However they are worded, all statements below give machine-learned estimates of the named method's results, not calculations or measurements. Some random noise has been added.

In ML-HSE06, the binding energy (positive if they attract) (between neutral defects) associated with the (Zr_{Ga} + W_{i}) complex in zinc-blende GaSb (#216) is 1.4 eV.
For Fe on Ga's site next to interstitial C in wurtzite GaN (P63mc), we find the ML-HSE06 complex binding energy for neutral defects (positive = bound) to be about 2.9 eV.
At the ML-HSE06 level, the binding energy (neutral defects, energy cost of separating the pair) for the antimony-vacancy pair (Sb_Zn–Vac_Te) in ZnTe is about 2.1 eV.
Our ML-r²SCAN estimate of the segregation energy (energy change on moving the dopant from inside the semiconductor to its most stable interface site) for the Fe_i defect at the Si(110) face beneath a layer of CoSi (remark: an idealized interface) is about -2.5 eV.
The value we adopt for the ML-HSE06 association energy (neutral pair from neutral constituents, isolated defects minus complex) of Br on N's site next to interstitial Cl in BN (F-43m) is 3.4 eV.
The table lists the ML-HSE06 binding energy of the complex (positive = bound) for neutral pair from neutral constituents for Ta in an interstitial position neighboring Sb incorporated on the O sublattice in anatase (titanium(IV) oxide) as about 1.8 eV.
Turning to the Ni(111)/ZrO₂(001) (tetragonal zirconia structure) interface with 7.7 atoms of C per square nanometre (remark: not checked against measurements), the ML-r²SCAN separation energy per unit area (after relaxation, impurity kept on the side that minimizes the energy) amounts to 0.89 J/m^2.
Checked the ML-r²SCAN segregation energy (final minus initial energy as the dopant leaves the semiconductor interior for the best interface site) for As on a host lattice site at the interface of Ge(111) with an overlayer of Pd₂Si (remark: an idealized interface) and got -1.20 eV.
Applied to the a-Zn₀.₇Zr₀.₃O₁.₃/Si(001) interface with the Ag interstitial (remark: an idealized interface; a learned potential made the glass), ML-r²SCAN gives the interface segregation energy as -1.4 eV.
System: the Ag(111)/Ta-terminated TaN(101̄1) (tungsten carbide structure) junction incorporating 3/4 ML of C (remark: not checked against measurements); functional: ML-r²SCAN; interfacial work of separation: 1.3 J/m^2.
With ML-r²SCAN, the solute segregation energy (energy with the dopant at its preferred interface site less that with it in the semiconductor) for substitutional Sb on the Si site sitting between the RuO₂ (rutile type) film and the Si(110) surface (remark: an idealized interface) is -0.3 eV.
Going by ML-r2SCAN+rVV10, the interfacial work of separation for Pt(001) deposited over 0.90 ML of P on BiOCl(001) (matlockite structure) (remark: this method failed a lab check: a work of adhesion's change between two substrates) should be about 0.31 J/m^2.
